# Learned estimates of DFT results (not calculations)

When the point defect Li_Zn in ZnP2S6 (space group C2/c, no. 15) is calculated with ML-r2SCAN with HSE06 band edges (remark: further charges may be stable), the transition level above valence band (0/-1) is 0.6 eV.